# Estimates from a network trained on simulations for real and hypothetical materials

Compound, Space group, Case, Theory, Remark, Result
film of cubic HfN(100) on orthorhombic Sb2Se3(100), -, -, ML-r2SCAN+rVV10, this method failed a lab check, W_sep 1.36 J/m2
SrGeOTe2, R3, -, ML-r²SCAN, -, static dielectric constant ε0 13.7
Y3MgSn2, Pmc21, -, ML-r²SCAN, -, predicted E_gap 0.00 eV
Al0.5625Ga0.4375As0.1875Sb0.8125/Al0.75Ga0.25Sb heterojunction (substrate: AlAs(110)), -, -, ML-HSE06+SOC, this method failed a lab check, conduction band lineup (second layer measured from the first layer) -0.08 eV
La-Si-Al-O glass (cation ratio La:Si:Al = 42:30:28), -, -, ML-r²SCAN, a learned potential made the glass, formation energy per atom -3.36 eV atom⁻¹
Na14In4O13, I-43d, -, ML-r2SCAN+rVV10, -, E_form -1.59 eV atom⁻¹
thulium carbodiimide, C2/m, -, ML-r2SCAN+rVV10, -, effective mass (holes) 1.34 m0
ZnSe, F-43m, Br on Se's site, ML-r2SCAN with HSE06 band edges, further charges may be stable, transition level ε(+/0) measured from the VBM 2.40 eV
full-Heusler Co2FeAl(111)/wurtzite-stannite Cu2HgSiSe4(010) interface, -, -, ML-r2SCAN+rVV10 with HSE06 band edges, this method failed a lab check, Schottky barrier Φn 0.27 eV
"hafnium-tellurium-selenium glass (45 at.% Hf, 24 at.% Te and 31 at.% Se)", -, -, ML-r2SCAN+rVV10, a learned potential made the glass, density (d) 9.26 g cm⁻³
Zn2SeTe, P-4m2, -, ML-r2SCAN+rVV10, -, bulk modulus B0 59 GPa
SrCu2In, P4/mmm, -, ML-r²SCAN, -, predicted E_gap 0.00 eV
amorphous Ta66Zr34 oxide, -, -, ML-r2SCAN+rVV10, a learned potential made the glass, formation energy per atom -3.22 eV atom⁻¹
SrPd(AsO4)2, C2/m, -, ML-r²SCAN, -, static dielectric constant ε0 11.6
Sr3La8Si3Sn3Ge2Au2, C2/m, -, ML-HSE, -, predicted E_gap 0.00 eV
MgNiO2, P4/nmm, -, ML-r2SCAN+U, -, effective mass (holes) 1.81 m0